Machine-learning estimates for known or invented materials (not simulated directly)

NaTiMoF6 (sodium titanium molybdenum fluoride) (space group No. 15) by ML-r2SCAN+U shifted to the HSE06 gap => refractive index in the long-wavelength limit 1.51
Gd6LiTeS (space group No. 121) by ML-r2SCAN+rVV10 => ρ 7.4 g/cc
intermetallic ZrV6Ni9Au2 (space group No. 25) by ML-DFT-r2SCAN => Poisson's ratio σ 0.34
Co2HfSiC (space group No. 63) by ML-DFT-r2SCAN => elastic tensor component C33 396 GPa
HNi6Al4 (space group P-6m2) by ML-DFT-r2SCAN => bulk modulus under hydrostatic loading 176 GPa
ZrTaTe4 (zirconium tantalum telluride) (space group No. 12) by ML-r2SCAN+rVV10 => position of the reflectivity dip 507 nm
Au (111)–La2SiO5 (−101) (X1 oxyorthosilicate structure) interface by ML-r2SCAN+rVV10 (remark: this method failed a lab check) => contact angle 114 degrees
HgAl(SeCN)4 (space group I-4) by ML-r2SCAN shifted to the HSE06 gap => threshold energy for direct absorption of 10 per micrometer 3.0 eV
Ca4SnSe5 (calcium tin selenide) (space group No. 139) by ML-r2SCAN+rVV10 shifted to the HSE06 gap => ideal PCE at 0.5 μm absorber thickness (direct transitions only) 30 %
Ca8In5Al3O20 (calcium indium aluminum oxide) (space group No. 1) by ML-r2SCAN+U shifted to the HSE06 gap => α_direct at λ = 589 nm 0 per μm
Sr2Ti6HgO15 (strontium titanium mercury oxide) (space group No. 187) by ML-DFT-r2SCAN => universal anisotropy index A^U 1.6
RuPdP (space group Pmn21) by ML-DFT-r2SCAN => imaginary part of the interband dielectric function at 1.25 eV 26
Ti2VC2 (space group C2/m) by ML-DFT-r2SCAN => width of the largest phonon bandgap 112 cm-1
Sc2Al3Fe5Ge4Ir2 (space group No. 79) by ML-DFT-r2SCAN => elastic modulus (E) 190 GPa
HfCrMoS6 (hafnium chromium molybdenum sulfide) (space group No. 173) by ML-r2SCAN+rVV10 => cohesive energy with SOC 4.9 eV per atom
intermetallic NiPd2ZnAl2 (space group No. 26) by ML-DFT-r2SCAN => mean ε2 over 800–2500 nm (interband only, no Drude term) 24